Approximate values from a learned model.

Sr3Cu3Si (space group C2/m); ML-r2SCAN; absorptive part of the interband relative permittivity at 1.5 eV: 17
Bi4 Ge1 S2 Sn1 (space group P2₁/m); ML-r²SCAN+rVV10; absorptive part of the interband relative permittivity at 1.5 eV: 27
Ag2 Ba8 Zn1 (space group Fmmm); ML-r2SCAN; absorptive part of the interband relative permittivity at 1.5 eV: 15
Al7 Ga4 La3 (space group C2/m); ML-r2SCAN; absorptive part of the interband relative permittivity at 1.5 eV: 39
Ac1 As1 N5 Nb3 Ni2 (space group P3m1); ML-r2SCAN; absorptive part of the interband relative permittivity at 1.5 eV: 16
Ti3 W13 (space group Amm2); ML-r2SCAN; absorptive part of the interband relative permittivity at 1.5 eV: 30
Au5 Mg4 Sb1 (space group R3̄m); ML-r2SCAN; absorptive part of the interband relative permittivity at 1.5 eV: 36
Bi5 Ca4 Ge2 (space group P2/m); ML-r2SCAN; absorptive part of the interband relative permittivity at 1.5 eV: 17
Cr5 Fe1 La1 Pd1 Rh8 (space group P2); ML-r2SCAN; absorptive part of the interband relative permittivity at 1.5 eV: 42
Ca1 Pb1 Pt4 (space group F4̄3m); ML-r2SCAN; absorptive part of the interband relative permittivity at 1.5 eV: 28
Ta6GaSi (space group R-3); ML-r2SCAN; absorptive part of the interband relative permittivity at 1.5 eV: 30
Au2 La1 (space group C2/c); ML-r2SCAN; absorptive part of the interband relative permittivity at 1.5 eV: 19
Ag2CuTeSe4 (space group I-4); ML-r²SCAN+rVV10; absorptive part of the interband relative permittivity at 1.5 eV: 10
Ag1 Al4 Zn3 (space group C2/m); ML-r2SCAN; absorptive part of the interband relative permittivity at 1.5 eV: 37
Ge6 Nb2 W1 (space group C222); ML-r2SCAN; absorptive part of the interband relative permittivity at 1.5 eV: 25
As8 Ba1 Sr1 Th3 (space group P3̄m1); ML-r²SCAN+rVV10; absorptive part of the interband relative permittivity at 1.5 eV: 8
Au5 Cu1 Fe1 Sn2 Zn5 (space group P31m); ML-r2SCAN; absorptive part of the interband relative permittivity at 1.5 eV: 28
Ca2Pd3As (space group Fmmm); ML-r2SCAN; absorptive part of the interband relative permittivity at 1.5 eV: 18
B2 Fe1 Ge1 Ta4 (space group I4/mcm); ML-r2SCAN; absorptive part of the interband relative permittivity at 1.5 eV: 26
AgAu4Zn (space group C2/m); ML-r2SCAN; absorptive part of the interband relative permittivity at 1.5 eV: 5.6
Au4 La2 Sb3 Sc1 (space group P4̄m2); ML-r2SCAN; absorptive part of the interband relative permittivity at 1.5 eV: 21
Pt2NiGa (space group I4/mmm); ML-r2SCAN; absorptive part of the interband relative permittivity at 1.5 eV: 26
Rh4SbS3 (space group Pm-3m); ML-r²SCAN+rVV10; absorptive part of the interband relative permittivity at 1.5 eV: 21
Ir5 Mg2 Pt4 U1 Zn2 (space group Pnma); ML-r2SCAN; absorptive part of the interband relative permittivity at 1.5 eV: 35